According to ML-r2SCAN, crystalline Zr3Tl on amorphous Al2O3, interfacial oxygen 2 nm⁻² (remark: a learned potential made the glass; this method failed a lab check) has an effective workfunction Φ_eff of 3.69 eV.
At the ML-r2SCAN level, NbW on amorphous HfO2 (remark: a learned potential made the glass; this method failed a lab check) shows an effective workfunction Φ_eff of 3.77 eV.
According to ML-r2SCAN, InSr on amorphous HfO2 (remark: a learned potential made the glass; this method failed a lab check) has an effective workfunction Φ_eff of 3.26 eV.
At the ML-r2SCAN level, crystalline Re3TaC4 on amorphous Al2O3, interfacial oxygen 4.5 nm⁻² (remark: a learned potential made the glass; this method failed a lab check) shows an effective workfunction Φ_eff of 4.86 eV.
At the ML-r2SCAN level, crystalline HfW on amorphous HfSiO4, interfacial oxygen 7 nm⁻² (remark: a learned potential made the glass; this method failed a lab check) shows an effective workfunction Φ_eff of 4.11 eV.
At the ML-r2SCAN level, Ta3Sc on amorphous HfSiO4 (remark: a learned potential made the glass; this method failed a lab check) shows an effective workfunction Φ_eff of 3.85 eV.
At the ML-r2SCAN level, crystalline Zn3Ru on amorphous ZrO2, interfacial oxygen 7 nm⁻² (remark: a learned potential made the glass; this method failed a lab check) shows an effective workfunction Φ_eff of 4.83 eV.
At the ML-r2SCAN level, CuTc on amorphous Al2O3, interfacial oxygen 7 nm⁻² (remark: a learned potential made the glass; this method failed a lab check) shows an effective workfunction Φ_eff of 5.58 eV.
According to ML-r2SCAN, largely disordered CaPd on amorphous ZrO2 (remark: a learned potential made the glass; this method failed a lab check) has an effective workfunction Φ_eff of 3.51 eV.
According to ML-r2SCAN, InNi on amorphous HfSiO4, interfacial oxygen 4.5 nm⁻² (remark: a learned potential made the glass; this method failed a lab check) has an effective workfunction Φ_eff of 5.00 eV.
At the ML-r2SCAN level, Ag3Sb on amorphous Al2O3 (remark: a learned potential made the glass; this method failed a lab check) shows an effective workfunction Φ_eff of 4.28 eV.
According to ML-r2SCAN, Ir3Mo on amorphous HfO2, interfacial oxygen 7 nm⁻² (remark: a learned potential made the glass; this method failed a lab check) has an effective workfunction Φ_eff of 5.58 eV.
According to ML-r2SCAN, Zn3Pt on amorphous ZrO2 (remark: a learned potential made the glass; this method failed a lab check) has an effective workfunction Φ_eff of 3.94 eV.
At the ML-r2SCAN level, Ta3Mo on amorphous HfO2, interfacial oxygen 2 nm⁻² (remark: a learned potential made the glass; this method failed a lab check) shows an effective workfunction Φ_eff of 3.87 eV.
According to ML-r2SCAN, crystalline Os3ZrN4 on amorphous ZrO2 (remark: a learned potential made the glass; this method failed a lab check) has an effective workfunction Φ_eff of 4.23 eV.
According to ML-r2SCAN, BeZr on amorphous Al2O3 (remark: a learned potential made the glass; this method failed a lab check) has an effective workfunction Φ_eff of 3.64 eV.